Estimates, from a fitted model

# ML-estimated thermal conductivity [W/(m K)]
Sc₁₈FeHg₃Te₆Se₂, 1.33
CuMgBi, 25.9
CaCu₀.₉Ni₀.₁Sb, 2.78
Mg2PtS3, 2.83
Ba0.51Cu0.49Cl2, 0.92
SiBi₄Pt₄ (Pbam), 8.9
Mg₃Ti₃Al₂O₁₂, 3.96
Na₃AlAs₂, 1.67